According to an ML model of a dielectric-dependent hybrid + SOC, the PbHfₓGe₁₋ₓO₃ (x = 0.25)/BaₓCa₁₋ₓTiO₃ (x = 0.5) interface, pseudomorphic on LaAl₀.₇₅Ga₀.₂₅O₃(001) (remark: this method failed a lab check) has an Ev(PbHf₀.₂₅Ge₀.₇₅O₃) - Ev(Ba₀.₅Ca₀.₅TiO₃) of 0.7 eV.
According to an ML model of a dielectric-dependent hybrid + SOC, the KₓNa₁₋ₓNbO₃ (x = 0.5)/BaSnO₃ interface, pseudomorphic on NdGaO₃(001) (remark: this method failed a lab check) has an Ev(K₀.₅Na₀.₅NbO₃) - Ev(BaSnO₃) of 0.5 eV.
According to an ML model of a dielectric-dependent hybrid + SOC, the NaNbO₃/PbTiO₃ interface, pseudomorphic on SrTiO₃(001) (remark: this method failed a lab check) has an Ev(NaNbO₃) - Ev(PbTiO₃) of -1.3 eV.
According to an ML model of a dielectric-dependent hybrid + SOC, the Ca₀.₅Pb₀.₅Zr₀.₅Hf₀.₅O₃/BaZrO₃ interface, pseudomorphic on LaInO₃(001) (remark: this method failed a lab check) has an Ev(Ca₀.₅Pb₀.₅Zr₀.₅Hf₀.₅O₃) - Ev(BaZrO₃) of 1.3 eV.
According to an ML model of a dielectric-dependent hybrid + SOC, PbHf0.25Ti0.75O3/CaSnO3 on SrTiO3(001) (remark: this method failed a lab check) has an Ev(PbHf₀.₂₅Ti₀.₇₅O₃) - Ev(CaSnO₃) of 1.9 eV.
At the ML model of a dielectric-dependent hybrid + SOC level, the AgNbO3/BiAl0.25Sc0.75O3 heterojunction grown on KTaO3(001) (remark: this method failed a lab check) shows an Ev(AgNbO₃) - Ev(BiAl₀.₂₅Sc₀.₇₅O₃) of 0.0 eV.
According to an ML model of a dielectric-dependent hybrid + SOC, the β-Al₀.₇₅In₀.₅Ga₀.₇₅O₃/β-AlₓIn₁₋ₓGaO₃ (x = 0.75) interface, pseudomorphic on β-Al₁.₅Ga₀.₅O₃(010) (remark: this method failed a lab check) has an Ev(β-Al₀.₇₅In₀.₅Ga₀.₇₅O₃) - Ev(β-Al₀.₇₅In₀.₂₅GaO₃) of 0.1 eV.
According to an ML model of a dielectric-dependent hybrid + SOC, the Ca₀.₅Pb₀.₅Zr₀.₇₅Sn₀.₂₅O₃/BiScO₃ interface, pseudomorphic on Ba₀.₅Pb₀.₅ZrO₃(001) (remark: this method failed a lab check) has an Ev(Ca₀.₅Pb₀.₅Zr₀.₇₅Sn₀.₂₅O₃) - Ev(BiScO₃) of 0.1 eV.